Surrogate-model predictions

According to surrogate r2SCAN+rVV10, NdCd(110) deposited on Co2MnGe(110) has a work of separation of 3.11 J/m².